Estimated by a model fitted to DFT

Calculations on a vacancy left by a missing O atom and a single Te atom replacing O side by side in monoclinic HfO2 (space group P21/c) with ML-estimated HSE06 (remark: shallow levels aren't counted) yield a +1/0 level relative to the VBM of 4.31 eV.